Surrogate-model predictions

{"formula": "wurtzite AlN", "sg": "P63mc", "case": "Fe atom occupying an Al site paired with interstitial Fe", "xc": "ML-estimated HSE06", "remark": "shallow levels aren't counted", "thermodynamic +1/0 level above the valence band [eV]": 2.59}
{"formula": "monoclinic HfO2", "case": "Ti on Hf's site next to interstitial H", "xc": "ML-HSE06", "remark": "shallow levels aren't counted", "transition level above valence band (0/-2) [eV]": 4.39}
{"formula": "β-Ga2O3", "case": "Fe_Ga-La_Ga complex", "xc": "estimated HSE06", "remark": "shallow levels aren't counted", "ε(+1/0) referenced to the valence band edge [eV]": 0.86}
{"formula": "β-Si3N4", "case": "first-neighbour pair formed by an extra H atom between lattice sites and substitutional Sb on the Si site", "xc": "ML-HSE06", "remark": "shallow levels aren't counted", "+2/0 ionization level above the VBM [eV]": 2.01}
{"formula": "4H-SiC", "case": "single Fe atom replacing C immediately neighbouring one Cl atom in an interstitial position", "xc": "surrogate HSE06", "remark": "shallow levels aren't counted", "ε(-1/-2) − E_V [eV]": 3.04}
{"formula": "diamond", "case": "Sc_C substitutional defect and one Cl atom in an interstitial position on neighbouring sites", "xc": "surrogate HSE06", "remark": "shallow levels aren't counted", "+1/0 ionization level above the VBM [eV]": 1.27}
{"formula": "α-Al2O3", "case": "complex of Nb on the Al site and a Sn_Al substitution", "xc": "ML-HSE06", "remark": "shallow levels aren't counted", "transition level above valence band (+3/+2) [eV]": 3.27}
{"formula": "α-GaN", "case": "C on Ga's site next to Hf on Ga's site", "xc": "ML-HSE06", "remark": "shallow levels aren't counted", "transition level for +1/0 relative to the VBM [eV]": 3.02}